Surrogate-model predictions

With surrogate HSE06, we obtain for the K_Hf-W_Hf pair in polar orthorhombic HfO2 (remark: shallow levels aren't counted) a transition level below conduction band (-6/-7) of 0.46 eV. With estimated HSE06, we obtain for Cl at a site normally held by C as a nearest neighbour of substitutional Al on the Si site in 4H-SiC (remark: shallow levels aren't counted) a CBM-referenced depth of ε(+2/+1) of 0.9 eV.